ML-DFT (r2SCAN) predicts that a dilute Cu impurity in hexagonal Ti (space group P63/mmc, #194) has an E_sol relative to the pure solute element of 0.38 eV. ML-DFT (r2SCAN) predicts that a dilute Cu impurity in cubic W (space group Im-3m, #229) has an E_sol relative to the pure solute element of 1.63 eV. ML-DFT (r2SCAN) predicts that a dilute Ir impurity in cubic Ga (space group Fd-3m, #227) has an E_sol relative to the pure solute element of -0.66 eV. ML-DFT (r2SCAN) predicts that a dilute Ge impurity in cubic Ir (space group Fm-3m, #225) has an E_sol relative to the pure solute element of 0.46 eV.